Machine-learning estimates, not calculations

1. w-AlN, first-neighbour pair formed by a single Sc atom replacing Al and Fe substituting for Al: surrogate HSE06 (remark: shallow levels aren't counted) +1/0 level relative to the VBM 0.49 eV
2. β-Ga2O3 (space group C2/m), W on Ga's site next to interstitial C: estimated HSE06 (remark: shallow levels aren't counted) ε(+1/0) referenced to the valence band edge 3.5 eV
3. α-Al2O3, Sc on Al's site next to a vacancy of O: estimated HSE06 (remark: shallow levels aren't counted) E(0/-1) − E_VBM 6.89 eV
4. C (space group Fd-3m), nearest-neighbour pair of the Mg-on-C substitution and substitutional In on the C site: ML-HSE06 (remark: shallow levels aren't counted) ε(+2/+1) referenced to the valence band edge 0.43 eV
5. wurtzite ZnO, one Ba atom in place of a host Zn atom directly beside Fe at an interstitial site: ML-predicted HSE06 (remark: shallow levels aren't counted) transition level above valence band (+3/+2) 0.29 eV
6. fluorite CaF2, complex of indium substituting for calcium and a nitrogen atom occupying a fluorine site: ML-predicted HSE06 (remark: shallow levels aren't counted) transition level for +3/+2 relative to the VBM 1.6 eV
7. zinc-blende InP, nearest-neighbor pair of a Li_In substitution and substitutional As on the In sublattice: ML-predicted HSE06 (remark: shallow levels aren't counted) 0/-1 level, VBM-referenced 1.15 eV
8. monoclinic ZrO2, P_Zr substitutional defect adjacent to Cl at a site normally held by O: ML-estimated HSE06 (remark: shallow levels aren't counted) ε(0/-2) referenced to the valence band edge 4.56 eV